Surrogate-model predictions

formula; method; remark; separation work [J m⁻²]
Pbcn Mo2C(101) on R-3m Y2C(0001); ML-r2SCAN+rVV10; -; 3.2
film of PtCoO2(0001) on Y2C(10-14); ML-r2SCAN+rVV10; -; 4.85
film of Pd3Sn(100) on TiCoSb(110); ML-r2SCAN+rVV10; this method failed a lab check: work of separation; 3.34
I4/mcm Ta5Si3(101) on Fm-3m ZrO2(111); ML-r2SCAN+rVV10; this method failed a lab check: work of separation; 1.75
film of Sr2TiO4(001) on Bi2In4S9(001); ML-r2SCAN+rVV10; -; 0.85
film of Hf5Te4(110) on Ta2Ni(211); ML-r2SCAN+rVV10; -; 2.43
film of BaAg2(011) on CuInSe2(110); ML-r2SCAN+rVV10; this method failed a lab check: work of separation; 1.16
Pm-3m VRh3(100) on Fm-3m SrS(100); ML-r2SCAN+rVV10; this method failed a lab check: work of separation; 1.4